According to ML-r²SCAN, Ba3YSb3 (C2/c) has a mean κ<sub>lat</sub> at 300 K with no phonon–isotope scattering (r2SCAN phonon BTE) of 0.81 W/mK.